amorphous 56.1SiO₂–28.1La₂O₃–15.8Ta₂O₅ (mol%) by ML-DFT-HSE06 (remark: a learned potential made the glass) => estimated energy gap including band tails 5.39 eV
amorphous Si73Al27 oxynitride with 33% N by ML-DFT-r2SCAN (remark: a learned potential made the glass) => estimated energy gap including band tails 3.76 eV
a-Sb₃₅Ge₁₄S₄₅Se₆ by ML-DFT-HSE06 (remark: a learned potential made the glass) => estimated bandgap without tail states 1.99 eV
a-Te₃₂Se₆₈ by ML-r2SCAN+D3 (remark: a learned potential made the glass) => estimated bandgap without tail states 1.13 eV
amorphous Mg53La40As7 oxide by ML-DFT-HSE06 (remark: a learned potential made the glass) => estimated energy gap including band tails 4.65 eV
Si₃₇Ga₆₃ metallic glass by ML-r2SCAN+D3 (remark: a learned potential made the glass) => estimated bandgap without tail states 1.74 eV
a-Si₀.₉₁Sr₀.₀₉O₁.₁₆₃N₀.₄₉₈ by ML-DFT-r2SCAN (remark: a learned potential made the glass) => estimated energy gap including band tails 3.52 eV
a-Ge₃₈Sb₂₂Si₄₀ by ML-r2SCAN+D3 (remark: a learned potential made the glass) => estimated bandgap without tail states 1.35 eV
a-As₃₁S₆₁Se₈ by ML-DFT-HSE06 (remark: a learned potential made the glass) => estimated bandgap without tail states 2.64 eV
amorphous Si69Ta19Y12 oxynitride with 18% N by ML-DFT-HSE06 (remark: a learned potential made the glass) => estimated energy gap including band tails 3.98 eV
amorphous Te18Ga82 by ML-r2SCAN+D3 (remark: a learned potential made the glass) => estimated bandgap without tail states 1.50 eV
amorphous Mg47Si47Ti6 oxide by ML-DFT-r2SCAN (remark: a learned potential made the glass) => estimated energy gap including band tails 3.43 eV